Machine-learned estimates follow: all values approximate what the named method would give, and none is a calculation or measurement. Some random noise has been added.

For a system consisting of the S_i defect and a vacant O site in adjacent positions in the HfZrO4 (Pc) lattice, the ML-predicted HSE06 pair binding energy (energy of the isolated neutral defects minus that of the neutral pair) is 7.8 eV.
The ML-predicted r2SCAN number for the best-site segregation energy (interface minus semiconductor interior) of GdSi2 (ThSi2 type) on Ge(001) with Mg occupying one Ge site at the interface (remark: an idealized interface) is -1.93 eV.
For the Sc_i defect with Mn on a host lattice site as its nearest neighbour in Si, the pair stabilization energy (energy saved by combining two neutral defects into a neutral complex) expected from ML-predicted HSE06 is about 2.1 eV.
With ML-predicted HSE06, the neutral-pair binding energy for P at a site normally held by Ga with Ta on the Ga sublattice as its nearest neighbour in InGaAs2 is 0.64 eV.
The ML-predicted HSE06 value of the defect-pair binding energy (all species neutral, positive for attraction) for an interstitial S atom directly beside a single Pt atom replacing Si in silicon is about 1.31 eV.
For the vacancy-centred BiTe3V cluster in Ge (Fd-3m), ML-predicted HSE06 gives the cluster binding energy (isolated neutral vacancy and dopants minus the neutral cluster) as about 8.4 eV.
For the film-substrate work of separation (including relaxation, with the impurity remaining on the surface where it is more stable) for Sc(0001) on B-ended ZrB2(0001) (aluminium diboride structure) with B at a dose of 1.3e15 cm^-2 trapped beneath the film (remark: not checked against measurements), the ML-predicted r2SCAN value is 4.27 J/m².
For Sn(100) on C-ended WC(0001) (tungsten carbide structure) with C at 13.1 atoms per nm² where the two meet (remark: not checked against measurements), the work of separation after relaxation expected from ML-predicted r2SCAN is about 0.39 J/m².
Using ML-predicted r2SCAN, we find that the work of separation after relaxation for the Pd(111)/rock salt-type TiN(001) interface after the addition of S at 0.20 monolayer coverage (remark: not checked against measurements) is 1.27 J/m2.
